Estimates, from a fitted model

# ML-estimated hardness H [gigapascals]; ML-estimated coefficient of thermal expansion [10⁻⁶/K]; ML-estimated volume modulus [GPa]
Ta0.43Re0.57: 9.0 5.5 300
V0.7In0.3 (Im-3m): 4.18 9.1 130
MgAuCo2Sn2: 5.9 13.7 110
Ti(BrO3)4: 2.56 31.7 27
Zr0.85Ta0.15B2: 21.5 6.1 240
Cu1.056Ag0.044Bi0.97Pd0.14Pt0.83S2.96: 1.50 9.7 59
Mn3Ga4: 4.20 18.6 90
Cl2MnO11Sc2: 3.10 16.7 41
AuFeMnB2: 8.1 11.4 180
Fe9As0.1P0.9: 6.6 11.4 160
ordered Sn2Se1.5S3.5: 1.58 12.8 30
LaNi1.81Sc3.19: 3.41 13.0 62
TiV2: 4.03 8.4 140
B2Ni3Au4: 5.2 12.0 180
Ta0.9Zr0.1: 2.12 6.8 180
Ti5Ge4: 9.8 11.0 140